Estimates for ideal, clean interfaces

{"formula": "P4/mbm Hf3Ge2(110) on Pnma HfSi(001)", "xc": "surrogate r2SCAN+rVV10", "ideal work of separation (W_sep) [J m-2]": 3.2}
{"formula": "film of TiN(001) on Y2Si2O7(111) (thortveitite type)", "xc": "surrogate r2SCAN+rVV10", "remark": "this method failed a lab check: a work of adhesion's change between two substrates", "separation work [J m-2]": 0.95}
{"formula": "film of Ca(001) on VC(001) (rock salt type)", "xc": "surrogate r2SCAN+rVV10", "remark": "this method has passed no lab check, and failed one on pairs that react", "separation work [J m-2]": 1.83}
{"formula": "rock-salt GdSb(100)/hexagonal TiB2(10-12)", "xc": "surrogate r2SCAN+rVV10", "ideal work of separation (W_sep) [J m-2]": 2.46}
{"formula": "tetragonal Ti5Se4(110)/cubic HoTl(111)", "xc": "surrogate r2SCAN+rVV10", "ideal work of separation (W_sep) [J m-2]": 1.37}
{"formula": "I-4 Cu2ZnSnS4(100) on I-42m NiSi3P4(100)", "xc": "surrogate r2SCAN+rVV10", "ideal work of separation (W_sep) [J m-2]": 2.33}
{"formula": "cubic RuAl(111)/β-W(100)", "xc": "surrogate r2SCAN+rVV10", "ideal work of separation (W_sep) [J m-2]": 6.1}
{"formula": "tetragonal ThOSe(001)/trigonal La2O2Se(01-11)", "xc": "surrogate r2SCAN+rVV10", "ideal work of separation (W_sep) [J m-2]": 0.6}
{"formula": "P6222 TaGe2(10-10) on Pnnm Ti2Se(100)", "xc": "surrogate r2SCAN+rVV10", "ideal work of separation (W_sep) [J m-2]": 3.31}
{"formula": "L21 Co2FeAl(110)/hexagonal Zr(10-11)", "xc": "surrogate r2SCAN+rVV10", "ideal work of separation (W_sep) [J m-2]": 4.06}
{"formula": "cubic BaSnO3(110)/cubic ScF3(100)", "xc": "surrogate r2SCAN+rVV10", "ideal work of separation (W_sep) [J m-2]": 1.9}
{"formula": "hexagonal Sr(10-11)/cubic TiRu(110)", "xc": "surrogate r2SCAN+rVV10", "ideal work of separation (W_sep) [J m-2]": 2.1}
{"formula": "hexagonal AuSn(0001)/hexagonal Y5Ge3(0001)", "xc": "surrogate r2SCAN+rVV10", "ideal work of separation (W_sep) [J m-2]": 3.05}
{"formula": "P-6m2 LiPd(10-11) on Pnma YScO3(110)", "xc": "surrogate r2SCAN+rVV10", "remark": "this method failed a lab check: work of separation", "ideal work of separation (W_sep) [J m-2]": 1.76}
{"formula": "trigonal HfTe2(0001)/cubic Rb2PtCl6(111)", "xc": "surrogate r2SCAN+rVV10", "remark": "this method failed a lab check: work of separation", "ideal work of separation (W_sep) [J m-2]": 0.24}
{"formula": "orthorhombic CaAg(010)/monoclinic MgWO4(110)", "xc": "surrogate r2SCAN+rVV10", "remark": "this method failed a lab check: work of separation", "ideal work of separation (W_sep) [J m-2]": 1.17}
{"formula": "film of Hf(0001) on NbN(001) (rock salt type)", "xc": "surrogate r2SCAN+rVV10", "remark": "this method has passed no lab check, and failed one on pairs that react", "separation work [J m-2]": 3.14}
{"formula": "hexagonal C(0001)/cubic LaCd(100)", "xc": "surrogate r2SCAN+rVV10", "ideal work of separation (W_sep) [J m-2]": 1.14}
{"formula": "TiSi2(001) [Cmcm]/monoclinic TaAs2(20-1)", "xc": "surrogate r2SCAN+rVV10", "ideal work of separation (W_sep) [J m-2]": 2.42}
{"formula": "Fd-3m HfW2(111) on Pnnm InS(010)", "xc": "surrogate r2SCAN+rVV10", "remark": "this method failed a lab check: work of separation", "ideal work of separation (W_sep) [J m-2]": 3.62}
{"formula": "I4/mmm BaO2(001) on Fm-3m K2O(111)", "xc": "surrogate r2SCAN+rVV10", "ideal work of separation (W_sep) [J m-2]": 0.41}
{"formula": "Pnma ThS2(011) on I-42d CuBSe2(110)", "xc": "surrogate r2SCAN+rVV10", "ideal work of separation (W_sep) [J m-2]": 0.73}
{"formula": "rhombohedral Ni3C(10-14)/hexagonal BeO(10-10)", "xc": "surrogate r2SCAN+rVV10", "remark": "this method failed a lab check: work of separation", "ideal work of separation (W_sep) [J m-2]": 1.53}
{"formula": "WC-type MoP(0001)/hexagonal Ti2InN(0001)", "xc": "surrogate r2SCAN+rVV10", "ideal work of separation (W_sep) [J m-2]": 5.18}